Predictions of a model fitted to DFT

crystal  symmetry  theory  states at the Fermi level [per eV per atom]
BaCa₇LaY₇Sb₄₈  Pmm2  ML-DFT-r2SCAN  0.28
La₄Sn₂SbN₂  C2/m  ML-r2SCAN+rVV10  0.25
Rh₇PtSi₂  I4/mmm  ML-DFT-r2SCAN  0.9
Sr₄BeTa₃O₁₂  Im3̄m  ML-r2SCAN+U  0.18
TiTb₂Si₆  C222  ML-DFT-r2SCAN  0.29
Y₃Al₄Fe₃Sn₁₁  I4mm  ML-DFT-r2SCAN  0.38
Fe2Co4NiAl3  R-3m  ML-DFT-r2SCAN  0.30
Ti3Fe2Si3  P63/mcm  ML-DFT-r2SCAN  0.50
Ti2MoN3  Pnma  ML-DFT-r2SCAN  0.38
Eu2Ru2O7  Fd-3m  ML-DFT-r2SCAN  0.8
ScNb₄InSb₃Te₁₄  F4̄3m  ML-r2SCAN+rVV10  0.35
InSn₄Bi  C2/m  ML-DFT-r2SCAN  0.50